Estimated by a model fitted to DFT

Within estimated r2SCAN+rVV10, Pnma NiSi(011) on Fm-3m Ag(110) is found to have a work of separation per unit area of 2.13 J m⁻².
Pm-3m YZn(100) on Fd-3m Lu2Ti2O7(100) was studied in estimated r2SCAN+rVV10 (remark: this method failed a lab check: work of separation), where its work of separation per unit area equals 2.08 J m⁻².
Within estimated r2SCAN+rVV10, cubic La (111) grown on tetragonal CuAu (101) is found to have a work of separation per unit area of 2.76 J m⁻².
tetragonal TiAl (101) grown on trigonal Se (10-10) was studied in estimated r2SCAN+rVV10 (remark: this method failed a lab check: work of separation), where its work of separation per unit area equals 3.04 J m⁻².
Within estimated r2SCAN+rVV10, cubic SrPd2 (110) grown on tetragonal Ga2Te5 (101) (remark: this method failed a lab check: work of separation) is found to have a work of separation per unit area of 1.96 J m⁻².
Within estimated r2SCAN+rVV10, body-centered cubic W (110) grown on cubic CdSe (110) (remark: this method failed a lab check: work of separation) is found to have a work of separation per unit area of 1.91 J m⁻².
Within estimated r2SCAN+rVV10, full-Heusler Co2MnSn (100) grown on orthorhombic SrHfO3 (101) (remark: this method failed a lab check: work of separation) is found to have a work of separation per unit area of 2.26 J m⁻².
Within estimated r2SCAN+rVV10, R-3m MoB2(10-14) on I4/mmm In(110) is found to have a work of separation per unit area of 1.88 J m⁻².